Rough figures, taken from calculations and perturbed at random

Compound	Symmetry	System	Theory	Remark	Result
α-Al2O3	R-3c	Hf on Al's site next to La on Al's site	approximate HSE06	some electrons of Hf_Al–La_Al(-2) may be the host's own; the host may rearrange around Hf_Al–La_Al(-2); some electrons of Hf_Al(-2) may be the host's own	binding energy (positive if they attract) (Fermi level at the conduction band's bottom) 0.68 eV
hexagonal La2O3	P-3m1, no. 164	Al diffusing interstitially, triply positive	approximate HSE06	The lowest form distorts the whole of the smaller supercell, so paths through it had only the larger one's lighter search; The lowest form's or the saddle's largest moves, in the smaller cell and then in HSE06, add up to over 0.8 Å, so HSE06's value is less sure	migration barrier (within the (0 0 1) plane) 1.75 eV
bixbyite In2O3	Ia-3, no. 206	Mg_In–Ti_In complex	approximate HSE06	-	transition level above valence band (+1/0) 0.12 eV
diamond cubic Si	Fd-3m, no. 227	Bi_Si–Si_i complex	approximate HSE06	-	transition level above valence band (0/-1) 1.29 eV
wurtzite GaN	-	C_Ga–Cd_Ga complex	approximate HSE06	-	binding energy (positive if they attract) (Fermi level at the conduction band's bottom) 1.02 eV
monoclinic Ga2O3	-	Ca_Ga–Zr_Ga complex	approximate HSE06	-	binding energy (positive if they attract) (Fermi level at the conduction band's bottom) 0.73 eV
monoclinic HfO2	-	Sn_Hf–Ti_Hf complex	approximate HSE06	-	transition level above valence band (+1/0) 0.04 eV
HfZrO4	Pc	Al on Zr's site next to Ti on Hf's site, an ordered alloy	approximate HSE06	-	binding energy (positive if they attract) (Al_Zr(-1) + Ti_Hf(-2) → Al_Zr–Ti_Hf(-3)) 0.15 eV
3C-SiC	F-43m, no. 216	Si-vacancy-assisted migration of Si-site Ge, net charge 0, unpaired electrons: 2	approximate HSE06	-	migration barrier (in all three dimensions) 5.61 eV
InGaZnO4	P2/m	Al on Zn's site next to Li on Zn's site, an ordered alloy	approximate HSE06	-	transition level above valence band (+1/0) 0.28 eV
α-quartz SiO2	P3_221, no. 154	Ca diffusing interstitially, doubly positive	approximate r2SCAN	-	migration barrier (along [0 0 1]) 0.13 eV
w-AlN	-	point defect N_i	approximate HSE06	-	transition level above valence band (+2/+1) 0.24 eV
zinc-blende GaSb	F-43m, no. 216	Fe diffusing interstitially, singly positive, unpaired electrons: 3	approximate r2SCAN	The search reached its limit of time before it had tried every likely hop, so a lower path is likelier than usual; The lowest form's or the saddle's largest moves, in the smaller cell and then in HSE06, add up to over 0.8 Å, so HSE06's value is less sure	migration barrier (in all three dimensions) 0.26 eV
cubic BAs	F-43m, no. 216	C_As–Si_B complex	approximate HSE06	-	binding energy (positive if they attract) (between neutral defects) 3.78 eV
baddeleyite (ZrO2)	-	Mg_Zr–Nb_Zr complex	approximate HSE06	-	transition level above valence band (-1/-2) 3.7 eV
rock-salt MgO	-	N_O–Ti_Mg complex	approximate HSE06	-	transition level above valence band (+2/+1) 0.82 eV
h-BN	P63/mmc	Al on B's site next to Si on B's site	approximate HSE06	-	binding energy (positive if they attract) (Al_B(0) + Si_B(0) → Al_B–Si_B(0)) 0.33 eV
2H-MoS2	P63/mmc	W on Mo's site next to a vacancy of Mo	approximate HSE06	-	transition level above valence band (0/-1) -0.08 eV
SrTiO3	I4/mcm	Ru migration by the interstitial mechanism, tetragonal, charge +4, unpaired electrons: 2	approximate r2SCAN	The search reached its limit of time before it had tried every likely hop, so a lower path is likelier than usual; The test that the top is a first-order saddle didn't settle	migration barrier (in all three dimensions) 0.52 eV